Task: estimate the ML model of an optimally tuned hybrid result for Ca₂As₂O₇ (space group P2₁/c, No. 14).
Answer: predicted band gap 7.36 eV